Wherever a method is named below, the value is a machine-learned estimate of what it would give, not a calculation or measurement. Some random noise has been added.

The estimated HSE06 binding energy (energy released when two neutral defects form a neutral pair) for the Hf interstitial immediately neighbouring a single S atom replacing O in monoclinic HfO2 is about 0.8 eV.
Density functional theory with estimated r2SCAN puts the work of separation (relaxed, with the impurity staying on whichever surface gives the lower energy) for an interface holding 1.2e15 H atoms per square centimetre between TiAl(101) and CrB-type TaB(111) (remark: not checked against measurements) at about 1.9 J/m².
If estimated HSE06 is used for the C-on-Ge substitution and substitutional Ag on the Ge site in adjacent positions in the Ge (Fd-3m) lattice, the resulting pair stabilization energy (energy saved by combining two neutral defects into a neutral complex) is 0.07 eV.
What does estimated r2SCAN give for the interfacial dopant segregation energy of the Zr interstitial sitting between the CoSi2 (fluorite type) film and the SiGe(110) surface (remark: an idealized interface)? -3.03 eV.
